Estimates for ideal, clean interfaces

| Formula | Functional | Remark | Ideal work of separation [J/m²] |
|---|---|---|---|
| cubic ZrIr₃ (111) deposited on hexagonal GaS (0001) | ML-predicted r2SCAN+rVV10 | this method failed a lab check: work of separation | 1.2 |
| cubic Sr₃SnO (110) deposited on rhombohedral AlF₃ (011̄2) | ML-predicted r2SCAN+rVV10 | this method failed a lab check: work of separation | 0.6 |
| monoclinic CoGe (100) deposited on NaCl-type KI (100) | ML-predicted r2SCAN+rVV10 | this method failed a lab check: work of separation | 0.4 |
| bct In (110) deposited on trigonal SiTe₂ (0001) | ML-predicted r2SCAN+rVV10 | - | 0.7 |
| Pnnm RuSb2(110) on Cmcm YBO3(100) | ML-predicted r2SCAN+rVV10 | - | 0.8 |
| Fd-3m ZrW2(100) on Fm-3m Pd(111) | ML-predicted r2SCAN+rVV10 | - | 5.6 |
| cubic Ba₃SnO (111) deposited on cubic Mg₂Si (111) | ML-predicted r2SCAN+rVV10 | this method failed a lab check: work of separation | 1.4 |
| cubic LaPt₂ (110) deposited on tetragonal TaMoN (001) | ML-predicted r2SCAN+rVV10 | - | 2 |
| hexagonal TaB₂ (101̄1) deposited on orthorhombic CsS (011) | ML-predicted r2SCAN+rVV10 | this method failed a lab check: work of separation | 0.4 |
| α-Co₂Si (101) deposited on tetragonal ZrS (001) | ML-predicted r2SCAN+rVV10 | - | 2.3 |
| cubic HoTe (100) deposited on monoclinic Gd₃BiO₃ (100) | ML-predicted r2SCAN+rVV10 | this method failed a lab check: work of separation | 1.1 |
| orthorhombic LaRh (010) deposited on rhombohedral KNdS₂ (101̄4) | ML-predicted r2SCAN+rVV10 | this method failed a lab check: work of separation | 0.8 |